Approximate values from a learned model for materials that may not exist

Within ML-HSEsol, SnZr₃O₈ [P2] is found to have a low-frequency dielectric constant of 19.7.
Ga₂In₄S(311̄) [C2/m] was studied in ML-RPBE, where its RPBE adsorption energy of N equals 0.91 eV.
Within ML-r2SCAN+rVV10 with HSE06 band edges, monolayer α-In2Se3 (tetrahedral In down) on TiN(100) (remark: this method failed a lab check) is found to have an electron barrier height of -0.11 eV.
V_O⁰ in ScAuZn₂O₄ [P3̄m1] (oxygen chemical potential at its upper limit) was studied in ML-DFT (r2SCAN), where its E_form equals 3.90 eV.